Y2NiSi2 [C2/m] by ML-DFT (PBEsol) → K0 105 GPa
BaPd4Al8 [I4/mmm] by ML-DFT (r2SCAN) → K0 110 GPa
Ga5O7(OH) [P6_3mc] by ML-DFT (r2SCAN) → K0 186 GPa
Sc2OsGe [Fm-3m] by ML-r2SCAN+rVV10 → K0 144 GPa
NiPt3Si4 [P-4m2] by ML-DFT (r2SCAN) → K0 190 GPa
Ti3Ta7C6 [Pbca] by ML-DFT (r2SCAN) → K0 248 GPa
Rh3InGe2 [P6_3/mmc] by ML-DFT (PBEsol) → K0 167 GPa
Sr4InAs6Pd12 [Cmcm] by ML-DFT (r2SCAN) → K0 102 GPa